Estimated by a model fitted to DFT

GaSb (space group F-43m), Mo migration by the interstitial mechanism, zinc-blende, charge +2 by estimated DFT-r2SCAN => migration barrier 1.12 eV
Si (space group Fd-3m, no. 227), migration of the Ti_Si–V_Si pair, diamond-cubic, neutral by ML-estimated DFT-r2SCAN => migration barrier 1.79 eV
SnO (space group P4/nmm, no. 129), W hopping between interstitial positions, tetragonal, +3 charge state by ML-estimated DFT-r2SCAN => migration barrier 1.28 eV
zinc-blende SiC, nearest-neighbor Be_Si–Al_C pair by ML-predicted DFT-HSE06 => binding energy of the complex (positive means attraction) for (Al_C–Be_Si)^× formed from Al_C^• + Be_Si′ 2.81 eV
rutile TiO2 (space group P42/mnm, no. 136), nearest-neighbor Te_O–Lu_Ti pair by estimated DFT-HSE06 (remark: shallow levels aren't counted) => (+/-) charge transition level above the VBM 1.52 eV
A-La2O3, nearest-neighbor Zn_La–Zn_La pair by ML-predicted DFT-HSE06 => binding energy of the complex (positive means attraction) for neutral defects 0.73 eV
GeO2 (space group P42/mnm, no. 136), Mo hopping between interstitial positions, rutile, +1 charge state by ML-predicted DFT-r2SCAN => migration barrier 1.39 eV
BN (space group F-43m, no. 216), Co hopping between interstitial positions, zinc-blende, +1 charge state by surrogate DFT-r2SCAN => migration barrier 1.42 eV